Machine-learning estimates, not calculations

[ML-r2SCAN+rVV10] hexagonal YCu5(11-21) on cubic HoTl(111): work of separation = 2.52 J/m²
[ML-r2SCAN+rVV10] rock-salt PaN(111) on hexagonal Re(0001): work of separation = 4.81 J/m²
[ML-r2SCAN+rVV10] hexagonal Ru7B3(0001) on trigonal MgCl2(0001) (remark: this method failed a lab check: work of separation): work of separation = 0.61 J/m²
[ML-r2SCAN+rVV10] 4H SiC(11-20) on orthorhombic Ta3N5(110): work of separation = 2.12 J/m²
[ML-r2SCAN+rVV10] P21212 Pd7Se4(010) on I41md NbAs(103): work of separation = 1.93 J/m²
[ML-r2SCAN+rVV10] tetragonal AlInP2(112) [zincblende (110)] on cubic GaAs(110): work of separation = 1.85 J/m²
[ML-r2SCAN+rVV10] cubic Laves phase NdPt2(110) on tetragonal InGaP2(100) [zincblende (110)] (remark: this method failed a lab check: work of separation): work of separation = 2.17 J/m²
[ML-r2SCAN+rVV10] P6/mmm TaB2(0001) on R-3m PtTe(0001): work of separation = 2.31 J/m²
[ML-r2SCAN+rVV10] Pb(111) on ZrC(110) (rock salt structure) (remark: this method has passed no lab check, and failed one on pairs that react): work of separation = 2.18 J/m²
[ML-r2SCAN+rVV10] trigonal SiTe2(10-10) on hexagonal WSe2(0001) (remark: this method failed a lab check: work of separation): work of separation = 0.16 J/m²
[ML-r2SCAN+rVV10] cubic ZrB12(100) on orthorhombic perovskite NaMgF3(010) (remark: this method failed a lab check: work of separation): work of separation = 1.04 J/m²
[ML-r2SCAN+rVV10] orthorhombic Ni2Ge(101) on hexagonal Ti(0001): work of separation = 4.47 J/m²